Within ML-HSE06 with spin–orbit coupling, a GaN/Mg0.0625Cd0.1875Zn0.75O heterostructure, pseudomorphic on Cd0.25Zn0.75O(10−10) (remark: this method failed a lab check) is found to have a CBO (Mg0.0625Cd0.1875Zn0.75O − GaN) of -0.48 eV. an In0.625Al0.0625Ga0.3125As0.625P0.375/In0.875Al0.125As0.5625Sb0.4375 heterostructure, pseudomorphic on In0.625Al0.375As(001) was studied in ML-HSE06 with spin–orbit coupling (remark: this method failed a lab check), where its CBO (In0.875Al0.125As0.5625Sb0.4375 − In0.625Al0.0625Ga0.3125As0.625P0.375) equals 0.09 eV.